Estimates for ideal, clean interfaces

| formula | theory | remark | separation work [J m-2] |
|---|---|---|---|
| Al(111) on top of BaMoO4(101) | ML-estimated r2SCAN+rVV10 | this method failed a lab check: work of separation | 0.6 |
| K2PtS2(001) on top of LiI(110) | ML-estimated r2SCAN+rVV10 | - | 0.2 |